Estimated by a model fitted to DFT

Crystal; Functional; Ideal work of separation [J/m^2]
orthorhombic Ta5B6(010)/cubic Cr(110); estimated r2SCAN+rVV10; 5.5
tetragonal MoO2(101)/hexagonal WC(10-10); estimated r2SCAN+rVV10; 2.4